Learned estimates of DFT results for real and hypothetical materials.

| Compound | Space group | System | Method | Remark | Result |
|---|---|---|---|---|---|
| LaPO4 | I41/a | at 300 K | ML-r2SCAN | - | isochoric heat capacity 2.25 MJ/(m³ K) |
| In2TeSe | P-6m2 | - | ML-r2SCAN+rVV10 | - | predicted least direct gap slope with log volume -0.33 eV |
| Ir(111) on Ti2N(110) (anti-rutile structure) | - | - | ML-r2SCAN+rVV10 | this method failed a lab check | contact angle 53 degrees |
| Cu2 Si5 V1 | I4/mmm | - | ML-r2SCAN | - | absorption of a small sphere in water (400 to 700 nm) 9.4 μm²/μm³ |
| As2 Li1 Na2 Ni1 | Ibam | - | ML-r2SCAN | - | resistivity times mean free path along worst axis 79 ×10⁻¹⁶ Ω m² |
| As21 Hf7 La7 S9 Zr7 | Cm | - | ML-r2SCAN+rVV10 | - | longitudinal sound speed 4.73 km/s |
| Na3Nb5H2O15 | P42/n | - | ML-HSE06 | - | predicted least direct gap 4.20 eV |
| Ag8SnSe6 | Pmn21 | - | ML-r2SCAN + SOC | - | r2SCAN gap with the coupling 0.37 eV |